At the ML-r²SCAN level, rhombohedral V₃WOs(10-14) surface (R-3m) shows a surface energy γ of 3.5 J/m². At the ML-r²SCAN level, rhombohedral Fe₂B₂MoPd₃(10-11) surface (R-3m) shows a surface energy γ of 2.0 J/m². At the ML-r²SCAN level, orthorhombic GeSn₃O₈(010) surface (Pmn2₁) shows a surface energy γ of 1.3 J/m². At the ML-r²SCAN level, the (100) surface of C2N3S (P21) shows a surface energy γ of 0.1 J/m².